Estimated by a model fitted to DFT

Compound	Space group	System	Functional	Result
germanium	-	Si_Ge substitutional defect as a nearest neighbour of Mg substituting for Ge	ML-HSE06	energy gain upon Mg_Ge(-2) + Si_Ge(0) → Mg_Ge–Si_Ge(-2) -0.03 eV
wurtzite ZnO	P63mc	Mn on Zn's site next to P on Zn's site	ML-HSE06	pair binding energy for a Fermi level at the valence band's top -0.87 eV
wurtzite GaN	P63mc	single C interstitial with the Ga vacancy as its nearest neighbour	estimated HSE06	binding energy (positive if they attract) (v_Ga(0) + C_i(+1) → v_Ga–C_i(+1)) 5.11 eV
bulk 2H-WS2	-	Si substituting for W paired with the Se_S substitutional defect at nearest-neighbour distance	ML-HSE06	binding energy of the pair in charge state -1 -0.02 eV